{"compound": "Sr2NBr(10-14)/rhombohedral LaAlO3(10-14) interface", "method": "ML-r²SCAN+rVV10 with HSE06 band edges", "valence offset (film less substrate) [eV]": 2.9}
{"compound": "YCrSbO6", "space_group": "P-31m", "method": "ML-r²SCAN+U", "hole mass [m_e]": 5}
{"compound": "InAlSb (18.75% In)/InAlSb (6.25% In) heterojunction, strained to InP (110)", "method": "ML-HSE06 with spin–orbit coupling", "remark": "this method failed a lab check", "hole barrier from the first layer into the second [eV]": 0.1}
{"compound": "Li3PO4(010) (lithiophosphate type) with a Pt(001) overlayer", "method": "ML-r²SCAN+rVV10 with HSE06 band edges", "electron barrier [eV]": 4.9}
{"compound": "SrLaPdPt (132) surface", "space_group": "Pmmn", "method": "ML-r²SCAN+rVV10", "surface energy [J/m2]": 0.9}
{"compound": "Ru(0001) on rhombohedral GeTe(11-20)", "method": "ML-r²SCAN+rVV10", "remark": "this method failed a lab check", "work of separation [J/m²]": 2.6}
{"compound": "CoFe7Mo12O48", "space_group": "P1", "method": "ML-r²SCAN+U", "hole mass [m_e]": 20}
{"compound": "amorphous Si21Ge28Se51", "method": "ML-r²SCAN+rVV10", "remark": "a learned potential made the glass", "Young's modulus [GPa]": 27}
{"compound": "YIrTa", "space_group": "Immm", "method": "ML-r2SCAN meta-GGA", "remark": "without LO-TO splitting", "top optical phonon [cm-1]": 216}
{"compound": "La4InN2 (023) surface", "space_group": "Cmcm", "method": "ML-r2SCAN meta-GGA", "surface energy [J/m2]": 0.8}
{"compound": "a-Ta0.38Hf0.25Ti0.19Nb0.18O2.28", "method": "ML-r²SCAN+rVV10", "remark": "a learned potential made the glass", "formation energy [eV/atom]": -3.2}
{"compound": "GeC6Si2H18Cl4 (010) surface", "space_group": "P21/c", "method": "ML-r²SCAN+rVV10", "surface energy [J/m2]": 0.1}
{"compound": "MgCr2O6", "space_group": "C2/m", "system": "calculated at 300 K", "method": "ML-r²SCAN+U", "isotopically pure lattice thermal conductivity [W/(m K)]": 4}
{"compound": "Cd(SH)Cl", "space_group": "C2/m", "method": "ML-r²SCAN+rVV10", "predicted band gap [eV]": 2.8}
{"compound": "CaCo2Sn2", "space_group": "C2/m", "method": "ML-r2SCAN meta-GGA", "bulk modulus [GPa]": 66}
{"compound": "Li3CeU2Ge6", "space_group": "C2/m", "method": "ML-r²SCAN+rVV10", "predicted band gap [eV]": 0.0}
{"compound": "InAs/In0.3125Ga0.6875As0.25Sb0.75 heterojunction, strained to InP (001)", "method": "ML-HSE06 with spin–orbit coupling", "remark": "this method failed a lab check", "hole barrier from the first layer into the second [eV]": -0.6}
{"compound": "Na3La12Y4TaN20", "space_group": "I4/m", "method": "ML-r2SCAN meta-GGA", "phonon-limited resistivity at 300 K [μΩ cm]": 119}
{"compound": "amorphous Hf91Te9 oxynitride with 41% N", "method": "ML-r²SCAN+rVV10", "remark": "a learned potential made the glass", "formation energy [eV/atom]": -2.7}
{"compound": "WNi4/4H-SiC(0001)", "method": "ML-r²SCAN with HSE06 band edges", "remark": "this method failed a lab check", "electron barrier [eV]": 1.5}
{"compound": "amorphous hafnium aluminum oxynitride (Al/(Hf+Al) = 0.36, N/(N+O) = 0.45)", "method": "ML-r²SCAN with HSE06's shift", "remark": "a learned potential made the glass; this method failed a lab check", "predicted Tauc gap [eV]": 3.6}
{"compound": "(B,V)O_x-inserted amorphous SiO2/HfO2 (inserted cations: 50% B, 50% V)", "method": "ML-r2SCAN meta-GGA", "remark": "a learned potential made the glass; this method failed a lab check; the HfO2 is largely crystalline", "threshold shift [V]": -0.19}
{"compound": "CuCaCl4", "space_group": "P2/m", "method": "ML-r²SCAN+U+rVV10", "predicted band gap [eV]": 1.3}
{"compound": "a-Si0.51Ge0.49O2", "method": "ML-r²SCAN with HSE06's shift", "remark": "a learned potential made the glass; this method failed a lab check", "predicted Tauc gap [eV]": 5.7}